Surrogate-model predictions

ML-r²SCAN+rVV10 run on Cmcm Hf3AlN(001) on P63/mmc Mg(10-11) finished: work of separation = 2.53 J/m²
ML-r²SCAN+rVV10 run on trigonal BaZnO2 (10-10) grown on zircon-type ZrSiO4 (100) finished: work of separation = 1.44 J/m²
ML-r²SCAN+rVV10 run on hexagonal LiPd (10-10) grown on tetragonal Bi2OS2 (001) (remark: this method failed a lab check: work of separation) finished: work of separation = 1.33 J/m²
ML-r²SCAN+rVV10 run on tetragonal Y2Ge2O7 (001) grown on tetragonal PtS (101) finished: work of separation = 1.18 J/m²
ML-r²SCAN+rVV10 run on tetragonal TiAl (001) grown on C15 ZrW2 (111) finished: work of separation = 5.76 J/m²
ML-r²SCAN+rVV10 run on Pm-3m ScAl3(100) on P63/mmc Sr(10-11) finished: work of separation = 1.63 J/m²
ML-r²SCAN+rVV10 run on hexagonal Re (10-10) grown on hexagonal NbN (10-11) finished: work of separation = 4.62 J/m²
ML-r²SCAN+rVV10 run on L12 NbIr3 (100) grown on cubic Mo3Ge (100) finished: work of separation = 4.75 J/m²
ML-r²SCAN+rVV10 run on hexagonal Hf (10-11) grown on cubic Ge (100) (remark: this method failed a lab check: work of separation) finished: work of separation = 2.84 J/m²
ML-r²SCAN+rVV10 run on fcc Au (111) grown on fcc Ag (110) finished: work of separation = 2.15 J/m²
ML-r²SCAN+rVV10 run on orthorhombic NiSi (001) grown on monoclinic LaNbO4 (22-1) (remark: this method failed a lab check: work of separation) finished: work of separation = 1.15 J/m²
ML-r²SCAN+rVV10 run on P42/mnm Ti2N(111) on I41md NbP(001) finished: work of separation = 3.91 J/m²
ML-r²SCAN+rVV10 run on trigonal SiTe2 (0001) grown on hexagonal WSe2 (0001) (remark: this method failed a lab check: work of separation) finished: work of separation = 0.27 J/m²
ML-r²SCAN+rVV10 run on hexagonal Ta2AlC (0001) grown on α-Pa (110) finished: work of separation = 4.67 J/m²
ML-r²SCAN+rVV10 run on fcc Co (110) grown on rhombohedral RbHoS2 (10-14) (remark: this method failed a lab check: work of separation) finished: work of separation = 1.45 J/m²
ML-r²SCAN+rVV10 run on tetragonal MnAl (001) grown on cubic SrTl (100) finished: work of separation = 2.24 J/m²
ML-r²SCAN+rVV10 run on orthorhombic Rh2S3 (001) grown on cubic BaF2 (110) finished: work of separation = 0.55 J/m²
ML-r²SCAN+rVV10 run on cubic HfC (100) grown on tetragonal ZrSiS (001) finished: work of separation = 0.8 J/m²
ML-r²SCAN+rVV10 run on WC-type MoP (0001) grown on cubic LaRu2 (100) finished: work of separation = 4.06 J/m²
ML-r²SCAN+rVV10 run on α-Pt2Si (112) grown on cubic CaO (100) (remark: this method failed a lab check: work of separation) finished: work of separation = 1.13 J/m²
ML-r²SCAN+rVV10 run on Pm-3m ScPd3(110) on Pm-3m FeRh(100) finished: work of separation = 3.71 J/m²
ML-r²SCAN+rVV10 run on tetragonal NbAs (001) grown on trigonal GeO2 (10-10) (remark: this method failed a lab check: work of separation) finished: work of separation = 3.76 J/m²
ML-r²SCAN+rVV10 run on Al (001) coating on Na2O (110) (antifluorite type) (remark: this method failed a lab check: a work of adhesion's change between two substrates) finished: work of separation = 1.52 J/m²
ML-r²SCAN+rVV10 run on fcc Ag (100) grown on trigonal SrMg2As2 (0001) (remark: this method failed a lab check: work of separation) finished: work of separation = 1.16 J/m²
ML-r²SCAN+rVV10 run on orthorhombic PtSi (101) grown on hexagonal Ti5Si3 (10-11) finished: work of separation = 3.76 J/m²
ML-r²SCAN+rVV10 run on cubic DyH2 (110) grown on tetragonal SrS2 (001) (remark: this method failed a lab check: work of separation) finished: work of separation = 1.68 J/m²
ML-r²SCAN+rVV10 run on body-centered tetragonal In (001) grown on orthorhombic FeP2 (010) (remark: this method failed a lab check: work of separation) finished: work of separation = 1.51 J/m²
ML-r²SCAN+rVV10 run on CuZn (110) coating on WC-terminated W2C (110) (ζ-Fe2N type) (remark: this method has passed no lab check, and failed one on pairs that react) finished: work of separation = 3.2 J/m²
ML-r²SCAN+rVV10 run on tetragonal Ti5Si4 (001) grown on tetragonal CaO2 (001) (remark: this method failed a lab check: work of separation) finished: work of separation = 6.69 J/m²
ML-r²SCAN+rVV10 run on Cmmm BiTi8O7(010) on Pnma TcP3(100) (remark: this method failed a lab check: work of separation) finished: work of separation = 1.83 J/m²
ML-r²SCAN+rVV10 run on P63mc MgTe(11-20) on I41/a BaMoO4(112) finished: work of separation = 0.65 J/m²
ML-r²SCAN+rVV10 run on orthorhombic NiSi (001) grown on trigonal Ta2C (0001) finished: work of separation = 4.48 J/m²